# Values estimated by a neural network

ML-DFT-r2SCAN run on monoclinic Ca2ScBiS6 (P21/c) finished: static k value = 28
ML-r²SCAN+rVV10 run on cubic MgCd7S8 (F-43m) finished: static k value = 8
ML-r²SCAN+rVV10 run on monoclinic MgBe8BP7 (P2/c) finished: static k value = 18
ML-r²SCAN+U and HSE06 run on triclinic LaCo2AlO5 (P1) finished: static k value = 17
ML-DFT-r2SCAN run on triclinic Ca2(Se2O5)(SeO3) (P-1) finished: static k value = 8
ML-r²SCAN and r²SCAN+rVV10 run on trigonal Ba3Te2Se (P-3m1) finished: static k value = 11
ML-r²SCAN and r²SCAN+rVV10 run on MgZn2CdSe4 (I-42m) finished: static k value = 9
ML-r²SCAN and HSE06 run on La2SeOF2 (I422) finished: static k value = 16
ML-r²SCAN+U and PBEsol+U run on monoclinic Be3Ti2Nb3O12 (P21) finished: static k value = 20
ML-r²SCAN+U and PBEsol+U run on monoclinic Sr3Ge2O7 (P21/c) finished: static k value = 10
ML-r²SCAN+U and HSE06 run on triclinic SrZrAlV2O8 (P-1) finished: static k value = 18
ML-DFT-HSE06 run on orthorhombic SnP2O6 (stannous metaphosphate) (Pbca) finished: static k value = 10
ML-DFT-r2SCAN run on Cs3RbH4 (I4/mmm) finished: static k value = 10
ML-r²SCAN and r²SCAN+rVV10 run on monoclinic Na2FeS3 (P21) finished: static k value = 12
ML-DFT-r2SCAN run on rhombohedral CdCN2 (cadmium carbodiimide) (R-3m) finished: static k value = 11
ML-DFT-r2SCAN run on triclinic Eu4Y3InO12 (P-1) finished: static k value = 19
ML-r²SCAN+rVV10 and HSE06 run on rhombohedral YbOF (R-3m) finished: static k value = 11
ML-r²SCAN+U and PBEsol+U run on monoclinic Ba5Mo2O10 (Cc) finished: static k value = 25
ML-DFT-r2SCAN run on RbCdBO3 (P213) finished: static k value = 7
ML-DFT-r2SCAN run on orthorhombic ZnBe3Te4 (Pmn21) finished: static k value = 9
ML-PBEsol+U run on tetragonal Sr3V5O12 (I41/acd) finished: static k value = 18
ML-r²SCAN+U and HSE06 run on monoclinic Mg3MnGa2Pt2O11 (C2/m) finished: static k value = 10
ML-DFT-r2SCAN run on monoclinic Ca5CuO6 (C2/m) finished: static k value = 21
ML-r²SCAN and r²SCAN+rVV10 run on orthorhombic Sr2Mg3S5 (Pmn21) finished: static k value = 12
ML-r²SCANh run on tetragonal Tl2La4O4Te3 (I4/mmm) finished: static k value = 29
ML-r²SCAN and HSE06 run on monoclinic Sr3Y2Cu2PtO10 (C2/m) finished: static k value = 14
ML-DFT-r2SCAN run on orthorhombic LiSr4(BO3)3 (Ama2) finished: static k value = 11
ML-DFT-r2SCAN run on monoclinic Gd2NBr3 (C2/m) finished: static k value = 10
ML-DFT-r2SCAN run on triclinic BaNdAl3O7 (P-1) finished: static k value = 11
ML-PBEsol+U run on Ba2YFr3O6 (R3m) finished: static k value = 22
ML-r²SCAN and HSE06 run on rhombohedral Yb6MoO12 (R-3) finished: static k value = 22
ML-DFT-r2SCAN run on triclinic NdBi2O4At (P-1) finished: static k value = 29